Within ML-r2SCAN+rVV10, CuAu(101) on ZnAl2O4(001) (spinel structure) (remark: this method failed a lab check) is found to have a work of separation of 0.84 J/m². Ta vacancy in Ba3MgTa2O9 (P63/mmc) was studied in ML-hybrid DFT (HSE06) (remark: further charges may be stable), where its transition level above valence band (0/-1) equals 1.77 eV. Within ML-DFT (r2SCAN), Rb2Cr2UO9(AsO3)2 (P-1) is found to have an estimated band gap of 2.47 eV. Within ML-r2SCAN+rVV10 with HSE06 band edges, R-3m KLaTe2(10-14) deposited on F-43m AlSb(110) is found to have a valence offset (film less substrate) of -0.78 eV. the (0001) Ra2ZnTeO6 surface (P-3m1) was studied in ML-DFT (r2SCAN), where its surface energy equals 0.71 J/m2. CuGe(PO4)2 (C2/m) was studied in ML-hybrid DFT (HSE06), where its estimated band gap equals 3.78 eV. Within ML-DFT (r2SCAN), V_Rh⁰ in TaRuRhZn intermetallic (F-43m) (at the Rh-rich extreme) is found to have a defect formation energy of 2.50 eV. H_i in mercury platinum sulfide HgPt35S36 (Pmmm) (Δμ at the growth limit of lowest defect ΔHf) was studied in ML-r2SCAN with HSE06 band edges (remark: further charges may be stable), where its formation energy with Fermi level in mid gap equals 0.77 eV. Within ML-DFT (r2SCAN), InSi3SnP (C2) is found to have a mean linear thermal expansion at 300 K of 5.0 ppm/K. The (110) surface of PtCuCo2 intermetallic (P4/mmm) was studied in ML-DFT (r2SCAN), where its surface energy equals 2.01 J/m2. ZrSc3 intermetallic (P63/mmc) was studied in ML-DFT (r2SCAN), where its shear modulus equals 35.9 GPa. Within ML-r2SCAN+rVV10 with HSE06 band edges, ML MoS2/NbS2 (remark: this method failed a lab check) is found to have an electron barrier of 1.74 eV. V_Se⁰ in magnesium mercury selenide MgHgSe2 (R3m) (at the Se-rich extreme) was studied in ML-r2SCAN+rVV10, where its defect formation energy equals 1.80 eV. the holmium rhodium oxide HoRh3O6 (P2/m) was studied in ML-DFT (r2SCAN), where its shear modulus equals 82 GPa. LiCu2PS4 (I-42m) was studied in ML-hybrid DFT (HSE06), where its estimated band gap equals 2.79 eV. MgF2(100) covered by Tl(0001) was studied in ML-r2SCAN+rVV10 (remark: this method failed a lab check), where its work of separation equals 0.22 J/m².